Machine-learning estimates, not calculations

Q: What does estimated HSE06 give for the La_Zr-Li_Zr pair in monoclinic ZrO2?
A: The complex binding energy for total charge -1 is 1.08 eV.

Q: What does surrogate HSE06 give for vanadium at an interstitial site next to Mn at an interstitial site in α-aluminium oxide in #167?
A: The binding energy of the complex ((Mn_i-vanadium_i)^{+2} formed from Mn_i^{+1} + vanadium_i^{+1}, positive = bound) is 0.84 eV.

Q: What does ML-HSE06 give for the Cu_i defect paired with Lu occupying one C site at nearest-neighbour distance in diamond?
A: The pair binding energy at total charge +2 is 1.09 eV.

Q: What does ML-HSE06 give for an Au_Si substitution beside an Au_Si substitution in 4H-SiC in P63mc?
A: The neutral binding energy is 0.54 eV.